Neither calculated nor measured, every value below is a machine-learned model's estimate of what the named method would find. Some random noise has been added.

This section concerns Mo(110) on Nb2O5(111) (B-type pentoxide structure) with 13.9 atoms of S per square nanometre where the two meet (remark: not checked against measurements), whose relaxed work of separation in ML-r2SCAN is 0.1 J/m2.
The ML-r2SCAN data give the interface segregation energy (referenced to the dopant inside the semiconductor, negative if the best interface site attracts it) for a substitutional S atom at the interface of Si(110) with an overlayer of Mo3Si (remark: an idealized interface) as -2.1 eV.
In the ML-HSE06 description of substitutional In on the B site as a nearest neighbour of a vacancy on the N sublattice in BN (F-43m) (remark: all defects neutral), the binding energy is 5.43 eV.
The neutral-pair binding energy that ML-HSE06 assigns to a complex of interstitial Ag and N on the Se sublattice at nearest-neighbour separation in WSe2 (P63/mmc) is 2.26 eV.
